Estimates for ideal, clean interfaces

When L12 VRh3(100) deposited on cubic BaO(100) is calculated with ML-r2SCAN+rVV10 (remark: this method failed a lab check: work of separation), the work of separation is 2.12 J/m².